Provenance: each value below was estimated by a machine-learned model emulating the named method, and none was calculated or measured. Some random noise has been added.

[surrogate HSE06] The pairing energy (> 0 is attractive) for neutral defects for Cl on Si's site next to interstitial Mo in diamond cubic Si (Fd-3m) is about 1.5 eV.
Based on surrogate HSE06, the binding energy of the complex for neutral defects (> 0 is attractive) for a vacancy of O next to Cl on O's site in ZrSiO4 (I41/amd) is estimated at 1.0 eV.
With exchange and correlation described by surrogate HSE06, the binding energy (positive if they attract) (between neutral defects) for Cd on Ge's site next to interstitial Zr in rutile GeO2 (P42/mnm) is 5.86 eV.
For reference, the surrogate r2SCAN+rVV10 relaxed interfacial work of separation for Zn (0001) deposited over 1.1e15 S atoms per square centimetre on rutile-structured SiO₂ (100) (remark: this method failed a lab check: a work of adhesion's change between two substrates) is 0.34 J/m2.
With the surrogate r2SCAN+rVV10 functional, the work of separation (relaxed separated slabs minus the joined interface, per unit area, with the impurity on its preferred side) for an interface holding a sheet density of 9.6e14 B atoms per cm² between Ni (001) and bixbyite-structured In₂O₃ (110) (remark: this method failed a lab check: a work of adhesion's change between two substrates) works out to 2.48 J/m2.
Checked the surrogate r²SCAN interfacial dopant segregation energy for substitutional In at the Si (110) face beneath a layer of Ti₂Cu₃ (relaxed from COD 1525232) (remark: an idealized interface) and got -1.39 eV.
Surrogate r²SCAN puts the work of separation for Tl (0001) on TiC (001) with B at 1.07 monolayer coverage between them (remark: not checked against measurements) at 0.9 J/m2.
For an interstitial W atom sitting between the Cr₃Si film and the Si (110) surface (remark: an idealized interface), the surrogate r²SCAN best-site segregation energy is about -2.5 eV.
Using surrogate HSE06, we find that the interstitial trapping energy for a cluster of three Sn substituted next to a vacancy in germanium (Ge) after capturing Zr at an interstitial site (remark: all defects neutral) is 1.86 eV.
